Predictions of a model fitted to DFT for known or invented materials (not simulated directly):

Q: What does ML-r2SCAN+rVV10 give for calcium zinc telluride (Ca3ZnTe4) (C2/m)?
A: The shear modulus is 20.5 GPa.

Task: estimate the ML-r2SCAN with HSE06 band edges result for an I substitutional on S in LaSCl (P4/nmm) (Δμ at the growth limit of lowest defect ΔHf) (remark: further charges may be stable).
Answer: formation energy with the Fermi level at midgap -0.41 eV